Estimates for ideal, clean interfaces

orthorhombic Sr3P4(010) on a cubic K2Se(110) substrate by surrogate r2SCAN+rVV10 → work of separation 0.68 J/m2
cubic TaIr3(100) on a monoclinic ZrSe3(001) substrate by surrogate r2SCAN+rVV10 (remark: this method failed a lab check: work of separation) → work of separation 2.23 J/m2
cubic ThSe(100) on a rhombohedral HgIn(01-12) substrate by surrogate r2SCAN+rVV10 → work of separation 1.46 J/m2
monoclinic Ti8Se3(001) on a trigonal AgScSe2(10-10) substrate by surrogate r2SCAN+rVV10 (remark: this method failed a lab check: work of separation) → work of separation 1.77 J/m2
olivine-type BeAl2O4(101)/Hf(0001) interface by surrogate r2SCAN+rVV10 (remark: this method failed a lab check: a work of adhesion's change between two substrates) → work of separation 2.28 J/m2
cubic Nb(111) on a rhombohedral CaSnO3(01-12) substrate by surrogate r2SCAN+rVV10 (remark: this method failed a lab check: work of separation) → work of separation 2.69 J/m2
F-43m AlAs(110) on P63/mmc InGaO3(0001) by surrogate r2SCAN+rVV10 → work of separation 1.9 J/m2
C2/c Cu6Sn5(100) on Pm-3m Ti3AlN(110) by surrogate r2SCAN+rVV10 → work of separation 3.43 J/m2
rhombohedral PdCoO2(01-12) on a cubic TaIr3(111) substrate by surrogate r2SCAN+rVV10 → work of separation 2.91 J/m2
cubic V3Sb(100) on a cubic Mo3Ge(111) substrate by surrogate r2SCAN+rVV10 → work of separation 4.65 J/m2
orthorhombic PtGe2(010) on an orthorhombic LaAsTe(001) substrate by surrogate r2SCAN+rVV10 (remark: this method failed a lab check: work of separation) → work of separation 1.11 J/m2
hexagonal Os(10-10) on a cubic Fe(110) substrate by surrogate r2SCAN+rVV10 → work of separation 5.16 J/m2
tetragonal NbIr(110) on a tetragonal Zr5Te4(110) substrate by surrogate r2SCAN+rVV10 → work of separation 2.27 J/m2
HfO2(011) [Pbca] on an orthorhombic RbO(011) substrate by surrogate r2SCAN+rVV10 → work of separation 1.3 J/m2
I4/mmm Pt2Si(100) on Pm-3m SrMg(111) by surrogate r2SCAN+rVV10 → work of separation 2.84 J/m2
orthorhombic CaBr2(010) on a tetragonal MgH2(110) substrate by surrogate r2SCAN+rVV10 → work of separation 0.63 J/m2